Neural-network predictions for real and hypothetical materials

ML-r²SCAN run on Pt3Ni2 (R-3m, #166), (01-12) face finished: surface energy = 1.9 J/m²
ML-r2SCAN+rVV10 run on TmAg2SbSO8 (P2/c, #13), (11-1) face finished: surface energy = 0.8 J/m²
ML-r²SCAN run on Ta3MoNi8Ga4 (Pm-3m, #221), (210) face finished: surface energy = 2.2 J/m²
ML-r²SCAN run on Ra2CaNb2O8 (P1, #1), (01-1) face finished: surface energy = 0.7 J/m²
ML-r²SCAN run on Pb2Zr3S8 (C2/m, #12), (010) face finished: surface energy = 0.4 J/m²
ML-r2SCAN+rVV10 run on Ca2CdBi2 (Cmc21, #36), (010) face finished: surface energy = 0.7 J/m²
ML-r2SCAN+rVV10 run on MgRu2Te5 (I-4), (100) surface finished: surface energy = 0.8 J/m²
ML-r2SCAN+rVV10 run on HgSc2Au2 (R-3m), (0001) surface finished: surface energy = 1.2 J/m²
ML-r²SCAN run on Ti2Au2Si3 (P-3m1, #164), (0001) face finished: surface energy = 0.8 J/m²
ML-r²SCAN run on Nb3Pt2 (I4/mmm, #139), (001) face finished: surface energy = 2.1 J/m²
ML-r2SCAN+rVV10 run on Zr4NbZn4CrRu10 (P4/mmm, #123), (001) face finished: surface energy = 2.7 J/m²
ML-r2SCAN+U run on lanthanum gallate (LaGaO3) (I4/mcm, #140), (112) face finished: surface energy = 1.3 J/m²